Estimates for ideal, clean interfaces

Task: estimate the ML-estimated r²SCAN+rVV10 result for Fm-3m ScAs(100)/P6/mmm TiB<sub>2</sub>(10-12).
Answer: ideal work of separation 2.13 J/m^2

Q: What does ML-estimated r²SCAN+rVV10 give for Pm-3m ScF3(110) on Fm-3m NaBr(110)?
A: The ideal work of separation is 0.79 J/m^2.

Task: estimate the ML-estimated r²SCAN+rVV10 result for I4/mmm TiGa<sub>3</sub>(001)/Pm-3m Sc<sub>3</sub>InN(110).
Answer: ideal work of separation 2.14 J/m^2

Q: What does ML-estimated r²SCAN+rVV10 give for P4/mmm CoPt(100)/I4/mmm In(101)?
A: The ideal work of separation is 2.9 J/m^2.

Task: estimate the ML-estimated r²SCAN+rVV10 result for P6/mmm TiB<sub>2</sub>(10-11)/F-43m ZnTe(111)B (remark: this method failed a lab check: work of separation).
Answer: ideal work of separation 0.99 J/m^2

Q: What does ML-estimated r²SCAN+rVV10 give for I4/mmm HfH<sub>2</sub>(112)/F-43m CdS(110) (remark: this method failed a lab check: work of separation)?
A: The ideal work of separation is 1.44 J/m^2.

Task: estimate the ML-estimated r²SCAN+rVV10 result for Pm-3m TbZn(110)/R-3c InF<sub>3</sub>(01-12) (remark: this method failed a lab check: work of separation).
Answer: ideal work of separation 3 J/m^2

Task: estimate the ML-estimated r²SCAN+rVV10 result for P4/mmm MnPd(001)/Fd-3m Ti<sub>2</sub>C(100).
Answer: ideal work of separation 3.33 J/m^2

Task: estimate the ML-estimated r²SCAN+rVV10 result for Fm-3m ThSe(100)/Fd-3m LaRh<sub>2</sub>(100).
Answer: ideal work of separation 2.66 J/m^2

Q: What does ML-estimated r²SCAN+rVV10 give for P6<sub>3</sub>/mmc Ti<sub>2</sub>InN(0001)/P-31c Ti<sub>3</sub>O(0001)?
A: The ideal work of separation is 4.82 J/m^2.

Q: What does ML-estimated r²SCAN+rVV10 give for Im-3m Cr(110)/I4<sub>1</sub>/amd Sn(100)?
A: The ideal work of separation is 2.67 J/m^2.

Q: What does ML-estimated r²SCAN+rVV10 give for P6<sub>3</sub>/mmc Re(0001)/C2/m CuAl(10-1)?
A: The ideal work of separation is 3.78 J/m^2.

Q: What does ML-estimated r²SCAN+rVV10 give for P6/mmm TaB<sub>2</sub>(10-11)/Pbcn FeAl<sub>3</sub>Si<sub>2</sub>(110)?
A: The ideal work of separation is 2.63 J/m^2.

Task: estimate the ML-estimated r²SCAN+rVV10 result for Rh(111) bonded to TiSi<sub>2</sub>(001) (C54 structure) (remark: this method has passed no lab check, and failed one on pairs that react).
Answer: ideal work of separation 4.97 J/m^2

Q: What does ML-estimated r²SCAN+rVV10 give for P-6m2 WC(10-10)/Pnma SrNbO<sub>3</sub>(010)?
A: The ideal work of separation is 3.43 J/m^2.

Q: What does ML-estimated r²SCAN+rVV10 give for Fm-3m Ag(110) on Fm-3m AcH2(111)?
A: The ideal work of separation is 1.57 J/m^2.

Task: estimate the ML-estimated r²SCAN+rVV10 result for Pbam Ru<sub>5</sub>Si<sub>3</sub>(110)/Fm-3m Pd(110).
Answer: ideal work of separation 4.64 J/m^2

Q: What does ML-estimated r²SCAN+rVV10 give for Cmcm Pd3S(001) on Pnnm PtO2(010) (remark: this method failed a lab check: work of separation)?
A: The ideal work of separation is 2.16 J/m^2.

Task: estimate the ML-estimated r²SCAN+rVV10 result for Pnma IrSi(010)/P-3m1 TiSe<sub>2</sub>(0001).
Answer: ideal work of separation 1.11 J/m^2

Q: What does ML-estimated r²SCAN+rVV10 give for Tl(0001) bonded to NaTaO<sub>3</sub>(001) (orthorhombic perovskite type) (remark: this method failed a lab check: a work of adhesion's change between two substrates)?
A: The ideal work of separation is 0.44 J/m^2.

Q: What does ML-estimated r²SCAN+rVV10 give for Pt(001) bonded to Ta<sub>2</sub>Si(101) (CuAl2 type) (remark: this method has passed no lab check, and failed one on pairs that react)?
A: The ideal work of separation is 5.34 J/m^2.

Q: What does ML-estimated r²SCAN+rVV10 give for I4/mmm In(001) on Fd-3m C(100) (remark: this method failed a lab check: work of separation)?
A: The ideal work of separation is 3.11 J/m^2.

Q: What does ML-estimated r²SCAN+rVV10 give for R-3m B<sub>13</sub>C<sub>2</sub>(0001)/Fm-3m Ac(100)?
A: The ideal work of separation is 2.96 J/m^2.

Q: What does ML-estimated r²SCAN+rVV10 give for Pnma TiSi(110)/I4/mmm NbPd<sub>3</sub>(001)?
A: The ideal work of separation is 3.72 J/m^2.